the AlGaN₂(0001̄)–OsO₂ interface was studied in ML-r2SCAN with HSE06 band edges (remark: this method failed a lab check), where its n-SBH equals 2.86 eV.

Within ML-r2SCAN with HSE06 band edges, the c-BN(001)–K interface (remark: this method failed a lab check) is found to have an n-SBH of 2.54 eV.

CoSn2 on diamond(111) was studied in ML-r2SCAN with HSE06 band edges (remark: this method failed a lab check), where its n-SBH equals 4.11 eV.

the α-Ga₂O₃(112̄0)–V₃Pt interface was studied in ML-r2SCAN with HSE06 band edges (remark: this method failed a lab check), where its n-SBH equals 0.44 eV.

the 3C-SiC(001)–Zn interface was studied in ML-r2SCAN with HSE06 band edges (remark: this method failed a lab check), where its n-SBH equals 0.44 eV.

Within ML-r2SCAN with HSE06 band edges, La4Rh3 on ZnO(0001) (remark: this method failed a lab check) is found to have an n-SBH of -0.46 eV.

Within ML-r2SCAN with HSE06 band edges, Ti3Pt5 on Si(001) (remark: this method failed a lab check) is found to have an n-SBH of 0.56 eV.

the ZnO(101̄0)–PdCu₃ interface was studied in ML-r2SCAN with HSE06 band edges (remark: this method failed a lab check), where its n-SBH equals 0.39 eV.

Ti4P3 on Ge(110) was studied in ML-r2SCAN with HSE06 band edges (remark: this method failed a lab check), where its n-SBH equals 0.54 eV.

the GaN(0001̄)–CaBi₂ interface was studied in ML-r2SCAN with HSE06 band edges (remark: this method failed a lab check), where its n-SBH equals 0.82 eV.

Within ML-r2SCAN with HSE06 band edges, the BAs(001)–V₃Sb interface (remark: this method failed a lab check) is found to have an n-SBH of 1.16 eV.

CuGa2 on AlN(000-1) was studied in ML-r2SCAN with HSE06 band edges (remark: this method failed a lab check), where its n-SBH equals 2.31 eV.

Within ML-r2SCAN with HSE06 band edges, the InGaP₂(001)–FeGe interface (remark: this method failed a lab check) is found to have an n-SBH of 0.82 eV.

the 6H-SiC(0001)–RhO₂ interface was studied in ML-r2SCAN with HSE06 band edges (remark: this method failed a lab check), where its n-SBH equals 1.62 eV.

the BP(001)–Hf₂Au interface was studied in ML-r2SCAN with HSE06 band edges (remark: this method failed a lab check), where its n-SBH equals 0.81 eV.

the SiGe(110)–TiOs interface was studied in ML-r2SCAN with HSE06 band edges (remark: this method failed a lab check), where its n-SBH equals 0.54 eV.

Within ML-r2SCAN with HSE06 band edges, the β-Ga₂O₃(100)–Ta₃Sn interface (remark: this method failed a lab check) is found to have an n-SBH of 0.45 eV.

Within ML-r2SCAN with HSE06 band edges, the ZnTe(110)–HfPd₃ interface (remark: this method failed a lab check) is found to have an n-SBH of 1.07 eV.

Within ML-r2SCAN with HSE06 band edges, the Ge(111)–ZrOs₂ interface (remark: this method failed a lab check) is found to have an n-SBH of 0.46 eV.

the Ge(111)–VSn₂ interface was studied in ML-r2SCAN with HSE06 band edges (remark: this method failed a lab check), where its n-SBH equals 0.71 eV.

Within ML-r2SCAN with HSE06 band edges, YRh5 on InGaAs2(001) (remark: this method failed a lab check) is found to have an n-SBH of -0.13 eV.

the AlGaAs₂(001)–Hf₂Pd interface was studied in ML-r2SCAN with HSE06 band edges (remark: this method failed a lab check), where its n-SBH equals 0.77 eV.

the Si(111)–Ti₂N interface was studied in ML-r2SCAN with HSE06 band edges (remark: this method failed a lab check), where its n-SBH equals 0.40 eV.

the AlGaN₂(101̄0)–MgRh interface was studied in ML-r2SCAN with HSE06 band edges (remark: this method failed a lab check), where its n-SBH equals 2.26 eV.